triclinic C9H10EuN3O9 (space group P-1)
functional: ML-r2SCAN+rVV10
shear modulus: 11.7 GPa

LaRu2/Ga2AsSb(110) metal-semiconductor junction
functional: ML-r2SCAN with HSE06 band edges
remark: this method failed a lab check
electron barrier: 0.10 eV